Surrogate-model predictions

Calculations on fcc Co(110) grown on ThCl₄(101) with ML-estimated r2SCAN+rVV10 (remark: this method failed a lab check: work of separation) yield a work of separation (WoS) of 0.99 J m-2.
Calculations on Pnma IrSi(101) on Pm-3m SmRh(111) with ML-estimated r2SCAN+rVV10 yield a work of separation (WoS) of 3.54 J m-2.
With ML-estimated r2SCAN+rVV10, we obtain for Rh₂P(100) grown on ScPtSb(100) (remark: this method failed a lab check: work of separation) a work of separation (WoS) of 3.22 J m-2.
With ML-estimated r2SCAN+rVV10, we obtain for LuPd(110) grown on Li₃NbO₄(110) (remark: this method failed a lab check: work of separation) a work of separation (WoS) of 1.2 J m-2.
With ML-estimated r2SCAN+rVV10, we obtain for LaCd(100) grown on HfIr₃(111) a work of separation (WoS) of 3.47 J m-2.
Calculations on Pnma GeS(100) on Cmce Bi2TeO6(110) with ML-estimated r2SCAN+rVV10 yield a work of separation (WoS) of 0.7 J m-2.
Calculations on Cu₃Al(100) grown on ThNi₂(101̄0) with ML-estimated r2SCAN+rVV10 yield a work of separation (WoS) of 3.16 J m-2.
Calculations on Pm-3m ThTe(110) on Fm-3m Mg2Si(110) with ML-estimated r2SCAN+rVV10 (remark: this method failed a lab check: work of separation) yield a work of separation (WoS) of 1.13 J m-2.
Calculations on Pm-3m RuAl(110) on P42/mnm RuO2(110) with ML-estimated r2SCAN+rVV10 yield a work of separation (WoS) of 3.13 J m-2.
With ML-estimated r2SCAN+rVV10, we obtain for F-43m YNiSb(110) on I-42d CuAlS2(110) a work of separation (WoS) of 1.15 J m-2.
Calculations on Fd-3m MgAl2O4(111) on Cm AlGa3N4(010) [wurtzite (11-20)] with ML-estimated r2SCAN+rVV10 yield a work of separation (WoS) of 2.28 J m-2.
Calculations on Y₅Ge₃(101̄0) grown on KCl(100) with ML-estimated r2SCAN+rVV10 (remark: this method failed a lab check: work of separation) yield a work of separation (WoS) of 0.57 J m-2.
Calculations on P63/mmc Er(10-10) on Pm-3m SrTiO3(100) with ML-estimated r2SCAN+rVV10 (remark: this method failed a lab check: work of separation) yield a work of separation (WoS) of 2.84 J m-2.
Calculations on Ta₂Si(211) grown on TiC(100) with ML-estimated r2SCAN+rVV10 yield a work of separation (WoS) of 3.21 J m-2.
Calculations on MgSc₂S₄(110) grown on cubic SrZrO₃(110) with ML-estimated r2SCAN+rVV10 yield a work of separation (WoS) of 1.33 J m-2.
Calculations on Nb₄N₅(001) grown on CaSO₄(010) with ML-estimated r2SCAN+rVV10 (remark: this method failed a lab check: work of separation) yield a work of separation (WoS) of 0.95 J m-2.
With ML-estimated r2SCAN+rVV10, we obtain for TaN(112̄0) [P6̄m2] grown on ScAlN₂(100) [wurtzite (11-20)] (remark: this method failed a lab check: work of separation) a work of separation (WoS) of 2.73 J m-2.
With ML-estimated r2SCAN+rVV10, we obtain for Os(0001)/Al₂O₃(100) (β-gallia structure) (remark: this method failed a lab check: a work of adhesion's change between two substrates) an interfacial cleavage energy of 0.72 J m-2.
With ML-estimated r2SCAN+rVV10, we obtain for CoSn₂(101) grown on KLaTe₂(112̄0) (remark: this method failed a lab check: work of separation) a work of separation (WoS) of 0.72 J m-2.
Calculations on P-3m1 Nd2O3(01-11) on Pnma YCuS2(001) with ML-estimated r2SCAN+rVV10 yield a work of separation (WoS) of 0.85 J m-2.
With ML-estimated r2SCAN+rVV10, we obtain for NbIr(110) grown on LaSn₃(110) a work of separation (WoS) of 2.95 J m-2.
With ML-estimated r2SCAN+rVV10, we obtain for Ag₅SbS₄(010) grown on Sr₂NBr(101̄4) a work of separation (WoS) of 0.53 J m-2.
With ML-estimated r2SCAN+rVV10, we obtain for Re(0001) on PbO(001) (litharge structure) (remark: this method failed a lab check: a work of adhesion's change between two substrates) an interfacial cleavage energy of 0.86 J m-2.
With ML-estimated r2SCAN+rVV10, we obtain for Cu₂ZnSnSe₄(100) grown on Si(100) a work of separation (WoS) of 1.76 J m-2.